Properties predicted by machine learning for materials that may not exist (not simulated directly).

1. Ce1 Fe2 N1 P1 (#63): ML-r2SCAN Poisson's coefficient ν 0.234
2. ordered Hg0.75Zn0.25S (#215): ML-r2SCAN Poisson's coefficient ν 0.376
3. Gd2Hf2O7 (C2/m): ML-r2SCAN Poisson's coefficient ν 0.387
4. Ag1 Mg5 Ti3 W3 (#166): ML-r2SCAN Poisson's coefficient ν 0.290
5. Hf2 O5 Te2 Y2 (#139): ML-r2SCAN+rVV10 Poisson's coefficient ν 0.264
6. C2 Mo5 (#123): ML-r2SCAN Poisson's coefficient ν 0.306
7. Ca5 P6 Sn2 (#55): ML-r2SCAN Poisson's coefficient ν 0.256
8. MnPd12Bi3 (Im-3m): ML-r2SCAN Poisson's coefficient ν 0.361
9. Cs1 K1 O7 U2 (#123): ML-r2SCAN Poisson's coefficient ν 0.282
10. C6H8AgIO2 (#2): ML-r2SCAN+rVV10 Poisson's coefficient ν 0.310
11. Co6 Cu3 Mn5 Sc3 Zr4 (#156): ML-r2SCAN Poisson's coefficient ν 0.287
12. BaIn2Te2Se2 (Cccm): ML-r2SCAN+rVV10 Poisson's coefficient ν 0.268
13. Br2 Cd1 Cl2 H10 S10 (#14): ML-r2SCAN+rVV10 Poisson's coefficient ν 0.298
14. Al1 B6 Ni2 Si1 V1 (#2): ML-r2SCAN Poisson's coefficient ν 0.236
15. B3 Co2 In1 Ir12 Ti1 (#225): ML-r2SCAN Poisson's coefficient ν 0.298
16. Co14 Ir2 Rh15 Sr9 (#174): ML-r2SCAN Poisson's coefficient ν 0.334
17. Ca1 Ga1 Sr2 (#139): ML-r2SCAN Poisson's coefficient ν 0.210
18. Ru4 V1 Y3 (#139): ML-r2SCAN Poisson's coefficient ν 0.320
19. Al5 Ge1 Zr2 (#65): ML-r2SCAN Poisson's coefficient ν 0.187
20. CaYGe5Rh3 (Pm): ML-r2SCAN Poisson's coefficient ν 0.327
21. CaAs2MnO6 (R3): ML-r2SCAN+U Poisson's coefficient ν 0.329
22. Bi3 Cu1 Zr2 (#115): ML-r2SCAN Poisson's coefficient ν 0.291
23. As2 Au1 Mg6 (#189): ML-r2SCAN Poisson's coefficient ν 0.283
24. Ga1 Mg1 Rh1 V1 (#216): ML-r2SCAN Poisson's coefficient ν 0.320
25. Hf14Sc23In (C2/c): ML-r2SCAN Poisson's coefficient ν 0.264
26. Ge1 Hg1 Na2 Se2 Te2 (#155): ML-r2SCAN+rVV10 Poisson's coefficient ν 0.331
27. Au1 O3 Sc1 Sr1 (#11): ML-r2SCAN Poisson's coefficient ν 0.349
28. Mg2 Zn7 (#162): ML-r2SCAN Poisson's coefficient ν 0.392
29. Ca15 Cu7 Rh15 Si1 (#4): ML-r2SCAN Poisson's coefficient ν 0.328
30. Mg2 Rh1 (#225): ML-r2SCAN Poisson's coefficient ν 0.314
31. H1 In1 Se2 (#7): ML-r2SCAN+rVV10 Poisson's coefficient ν 0.286
32. Al1 La4 Os1 Pt2 (#166): ML-r2SCAN Poisson's coefficient ν 0.370